BaYAgTe3 (Cmcm)
functional: ML-r2SCAN and PBEsol+U
electronic dielectric constant: 8.7

ZrTe₃S₈ (Ia3̄)
functional: ML-HSE
electronic dielectric constant: 9.1